| crystal | space group | system | theory | remark | valence band maximum below the vacuum level [eV] |
|---|---|---|---|---|---|
| BaTiO(BO₃) | Pnma | (100) facet, from the bulk band edges | ML-r2SCAN+U | - | 3.7 |
| In₂O₃(011̄2) slab | R3̄c | from the bulk band edges | ML-r2SCAN meta-GGA | - | 6.5 |
| MgZnSnO4 | Imma | (101) surface, from the bulk band edges | ML-r2SCAN+U | - | 5.2 |
| ordered Mg₀.₅Cd₀.₅O(011̄2) slab | R3̄m | from the bulk band edges | ML-r2SCAN meta-GGA | - | 7.0 |
| Ba₂FeCrO₅(103) slab | Imma | from the bulk band edges | ML-r2SCAN+U | - | 4.1 |
| MnHg₂Sb₂PdF₁₈(102) slab | P4₂/mcm | from the bulk band edges | ML-r2SCAN meta-GGA | - | 7.8 |
| Li₂Ba₂NpS₅(010) slab | C2/m | from the bulk band edges | ML-HSE06 hybrid DFT | - | 5.0 |
| Cu₂SrO₄(010) slab | C2/c | from the bulk band edges | ML-HSE06 hybrid DFT | - | 6.7 |
| K2C4O2S2·2H2O | P21/c | (101) surface, from the bulk band edges | ML-r2SCAN+rVV10 | - | 5.0 |
| InP(101̄0) slab | P6₃mc | from the bulk band edges | ML-HSE06 hybrid DFT | - | 5.5 |
| Ba2ZnS3 | Pnma | (101) surface, from the bulk band edges | ML-HSE06 hybrid DFT | - | 4.7 |
| AgTeO₂(NO₃) | Pbcn | (100) facet, from the bulk band edges | ML-HSE06 hybrid DFT | - | 7.5 |
| K₂CdAu₄S₄(110) slab | Ibam | from the bulk band edges | ML-r2SCAN meta-GGA | - | 4.9 |
| ZnCaO₂(0001) slab | R3̄m | from the bulk band edges | ML-r2SCAN meta-GGA | - | 5.3 |
| Na₃Nb₂B₃O₁₀(102̄) slab | P2₁/c | from the bulk band edges | ML-r2SCAN meta-GGA | - | 3.4 |
| TiSn₃Ge₃WO₁₄(103) slab | P4₂/mnm | from the bulk band edges | ML-r2SCAN+U | - | 5.7 |
| CdH₂P₂O₇(101) slab | C2/c | from the bulk band edges | ML-HSE06 hybrid DFT | - | 9.2 |
| Cu2P2O7 | C2/m | (110) surface, from the bulk band edges | ML-r2SCAN+U | - | 7.1 |
| BaCa₂Zr₂O₇(010) slab | Imm2 | from the bulk band edges | ML-r2SCAN meta-GGA | - | 5.6 |
| As₂Te₃(010) slab | Cmc2₁ | from the bulk band edges | ML-HSE06 hybrid DFT | - | 5.0 |
| Cs3AsSe4 | Pnma | (001) surface, from the bulk band edges | ML-HSE06 hybrid DFT | - | 4.6 |
| BaSe2S | P-421m | (201) surface, from the bulk band edges | ML-r2SCAN+rVV10 | - | 4.9 |
| Sn₆BiF₁₂(001) slab | P1̄ | from the bulk band edges | ML-r2SCAN meta-GGA | - | 5.3 |
| Sr₂Er₂Te₅(101̄) slab | P2₁/c | from the bulk band edges | ML-r2SCAN meta-GGA | 4f levels left out | 4.7 |